Estimates for ideal, clean interfaces

orthorhombic AuSn₄(001) on top of tetragonal GeO₂(110) | surrogate r²SCAN+rVV10 (remark: this method failed a lab check: work of separation) | W_sep: 0.74 J/m2
L12 ScRh₃(100) on top of tetragonal Ta₂B(101) | surrogate r²SCAN+rVV10 | W_sep: 5.75 J/m2
interface between Y(0001) and TiSi₂(001) (C49 type) | surrogate r²SCAN+rVV10 (remark: this method has passed no lab check, and failed one on pairs that react) | W_sep: 2.99 J/m2
orthorhombic CoAsS(010) on top of orthorhombic Bi₂GeO₅(100) | surrogate r²SCAN+rVV10 | W_sep: 1.47 J/m2
rhombohedral Ni₃Se₂(11-20) on top of tetragonal GeO₂(110) | surrogate r²SCAN+rVV10 (remark: this method failed a lab check: work of separation) | W_sep: 1.52 J/m2
zircon TbVO₄(110) on top of hexagonal GaN(10-10) | surrogate r²SCAN+rVV10 | W_sep: 1.08 J/m2
hexagonal close-packed Os(0001) on top of tetragonal NbPd₃(001) | surrogate r²SCAN+rVV10 | W_sep: 5.59 J/m2
P-3m1 SrMg2As2(0001) on Fm-3m BaF2(111) | surrogate r²SCAN+rVV10 | W_sep: 1.21 J/m2
cubic ZrC(100) on top of rhombohedral KLaTe₂(0001) | surrogate r²SCAN+rVV10 (remark: this method failed a lab check: work of separation) | W_sep: 0.25 J/m2
TaN(11-20) (P-62m) on top of tetragonal Mo₂N(001) | surrogate r²SCAN+rVV10 | W_sep: 3.77 J/m2
Fm-3m Co2FeAl(110) on Fm-3m Rh(110) | surrogate r²SCAN+rVV10 | W_sep: 4.32 J/m2
interface between In(101) and delafossite-type PdCoO₂(01−11) | surrogate r²SCAN+rVV10 (remark: this method has passed no lab check, and failed one on pairs that react) | W_sep: 2.02 J/m2
P63/mmc Pt2B(0001) on R-3m Bi(0001) | surrogate r²SCAN+rVV10 | W_sep: 1.64 J/m2
cubic LaB₆(111) on top of rhombohedral CaSnF₆(11-20) | surrogate r²SCAN+rVV10 (remark: this method failed a lab check: work of separation) | W_sep: 0.68 J/m2
cubic CoSi₂(110) on top of cubic ScAs(100) | surrogate r²SCAN+rVV10 | W_sep: 1.77 J/m2
hexagonal NbN(10-11) on top of hexagonal BN(0001) | surrogate r²SCAN+rVV10 (remark: this method failed a lab check: work of separation) | W_sep: 0.91 J/m2